Machine-learning estimates, not calculations

| Compound | Functional | Work of separation [J/m²] |
|---|---|---|
| Pm-3m HfRu(111) on Pmmn RuB2(110) | ML-predicted r2SCAN+rVV10 | 4.5 |